Neural-network predictions for possibly hypothetical materials

MgCdGe2As4 in I-4, interstitial Be | an ML model of the study of a defect (r2SCAN+rVV10, against HSE06's band edges) (remark: further charges may be stable) | defect's formation energy in mid-gap, under the growth that favours it 2.2 eV
Bi2 S1 Se2 in R-3m, No. 166, V_Bi, at the chemical potential limit most favorable to the defect | ML-r2SCAN+rVV10 with HSE06 band edges (remark: further charges may be stable) | formation energy with Fermi level in mid gap 1.2 eV
Ba1 Ce1 N2 in P63/mmc, No. 194, P_N, at the chemical potential limit most favorable to the defect | ML-r2SCAN with HSE06 band edges (remark: further charges may be stable) | formation energy with Fermi level in mid gap 2.2 eV
Bi2 Mg1 Se4 in R-3m, No. 166, Sn_Bi, at the chemical potential limit most favorable to the defect | ML-r2SCAN+rVV10 with HSE06 band edges (remark: further charges may be stable) | formation energy with Fermi level in mid gap 0.2 eV